Surrogate-model predictions for possibly hypothetical materials (not calculations):

ML-DFT (r2SCAN) run on Sc (I-43m), dilute Ru solute finished: heat of solution from its element = -0.70 eV
ML-DFT (r2SCAN) run on fcc germanium, dilute Pd solute finished: heat of solution from its element = -0.10 eV
ML-r²SCAN+rVV10 run on Na₈As₂Se (C2/m) finished: bulk modulus = 24.2 GPa
ML-r²SCAN+U run on La₃WTi₃O₁₂ (P1) finished: mean electron effective mass = 2.9 electron masses
ML-r²SCAN+rVV10 with HSE06 band edges run on ZrS₂ (0001)/CdP₂ (100) finished: valence offset (film less substrate) = -0.97 eV
ML-RPBE run on CoTi3Te6 (R-3), (0001) surface finished: adsorption energy of C by RPBE = 3.73 eV
ML-DFT (r2SCAN) run on Ta8Nb2Rh (C2/m) finished: predicted band gap = 0.00 eV
ML-DFT (r2SCAN) run on amorphous (K₂O)₀.₇₂₄(ZnO)₀.₁₃₈(GeO₂)₀.₁₃₈ (remark: a learned potential made the glass) finished: static dielectric constant = 10.1